Values estimated by a neural network for known or invented materials.

When cubic Li4ScZn3N6 (space group Im-3m) is calculated with ML-r²SCAN, the V/N is 10.02 Å^3/atom.
When monoclinic ScNb6W3 (space group P21/m) is calculated with ML-r²SCAN, the formation energy per atom including spin-orbit coupling is 0.01 eV per atom.
When Rh3Si2 (space group P-4m2) is calculated with ML-r²SCAN, the Poisson's ratio ν is 0.347.
When tetragonal SrSc3Os2Ge (space group P4/nmm) is calculated with ML-r²SCAN, the calculated density is 7.35 g/cm3.